Estimated by a model fitted to DFT

Formula	Method	Remark	Work of separation [J/m²]
cubic BP(100) grown on half-Heusler ThNiSn(100)	estimated r²SCAN+rVV10	-	2.85
rhombohedral NaYS2(0001) grown on B2 TlCl(110)	estimated r²SCAN+rVV10	-	0.56
Pnma MoO3(100) on R-3m NaN3(01-12)	estimated r²SCAN+rVV10	-	0.37
orthorhombic IrGe(001) grown on rhombohedral RbTmS2(10-14)	estimated r²SCAN+rVV10	this method failed a lab check: work of separation	0.92
P-6m2 ZrTe(10-11) on Cmc21 Mg2PN3(100)	estimated r²SCAN+rVV10	this method failed a lab check: work of separation	1.5
cubic ScPd3(100) grown on body-centered cubic Na(110)	estimated r²SCAN+rVV10	-	1.7
CrSi2-type NbGe2(10-11) grown on orthorhombic ZrTe5(010)	estimated r²SCAN+rVV10	-	0.9
hexagonal AuSn(10-10) grown on hexagonal MgB2(10-11)	estimated r²SCAN+rVV10	-	1.45
Fd-3m ScNi2(100) on I4/mmm Ba2PbO4(001)	estimated r²SCAN+rVV10	this method failed a lab check: work of separation	2.57
cubic HoTe(100) grown on tetragonal FeNi(101)	estimated r²SCAN+rVV10	-	2.1
delafossite PtCoO2(01-12) grown on trigonal BaZnO2(01-12)	estimated r²SCAN+rVV10	this method failed a lab check: work of separation	1.33
hexagonal TiSe(10-10) grown on orthorhombic TlF(100)	estimated r²SCAN+rVV10	this method failed a lab check: work of separation	0.23
orthorhombic Mo2C(111) grown on B2 TbZn(100)	estimated r²SCAN+rVV10	-	3.85
trigonal SiTe2(0001) grown on hexagonal MoS2(0001)	estimated r²SCAN+rVV10	this method failed a lab check: work of separation	0.3
tetragonal Hf2Si(001) grown on tetragonal TaRu(101)	estimated r²SCAN+rVV10	-	4.25
hexagonal WSe2(0001) grown on trigonal GaAsO4(0001)	estimated r²SCAN+rVV10	-	0.39
cubic FeNi3(111) grown on rhombohedral InF3(01-12)	estimated r²SCAN+rVV10	this method failed a lab check: work of separation	1.04
tetragonal SrWO4(112) grown on cubic BN(110)	estimated r²SCAN+rVV10	-	1.08
cubic YSe(100) grown on orthorhombic SrHfO3(010)	estimated r²SCAN+rVV10	this method failed a lab check: work of separation	1.45
fcc Cu(111) grown on cubic CdTe(111)A	estimated r²SCAN+rVV10	this method failed a lab check: work of separation	1.13
Pm-3m PaIr3(110) on P4/mmm TiAlN2(110) [rock salt (100)]	estimated r²SCAN+rVV10	-	3.02
rhombohedral Ni3S2(10-11) grown on tetragonal BaTe2(101)	estimated r²SCAN+rVV10	this method failed a lab check: work of separation	0.8
tetragonal Ta3B2(100) grown on tetragonal InGaSb2(112) [zincblende (110)]	estimated r²SCAN+rVV10	this method failed a lab check: work of separation	2.04
cubic Mo3Si(111) grown on hexagonal Ru(0001)	estimated r²SCAN+rVV10	-	5.01